Machine-learning estimates, not calculations

When YCuO₂ (101̄0) covered by Ti₈C₅ (011̄5) is calculated with estimated r²SCAN+rVV10 (remark: this method failed a lab check: work of separation), the work of separation is 1.79 J/m².

We ran estimated r²SCAN+rVV10 on LiTl (100) covered by CoS₂ (100) and found that its work of separation is 1.51 J/m².

We ran estimated r²SCAN+rVV10 on Pt (111) covered by NbRh₃ (110) and found that its work of separation is 4.64 J/m².

We ran estimated r²SCAN+rVV10 on α-W (100) covered by CoGe (110) and found that its work of separation is 5.08 J/m².

We ran estimated r²SCAN+rVV10 on rhombohedral Ga₂O₃ (101̄1) covered by SnSe (010) [Cmcm] and found that its work of separation is 0.63 J/m².

When NaCl (100) covered by Ir₂P (100) is calculated with estimated r²SCAN+rVV10 (remark: this method failed a lab check: work of separation), the work of separation is 0.7 J/m².

When P6/mmm BaAg5(0001) on Pm-3n Mo3Ga(110) is calculated with estimated r²SCAN+rVV10, the work of separation is 2.61 J/m².

We ran estimated r²SCAN+rVV10 on Cd(0001) on Ta3N5(110) (pseudobrookite structure) (remark: this method failed its lab check) and found that its work of separation is 0.79 J/m².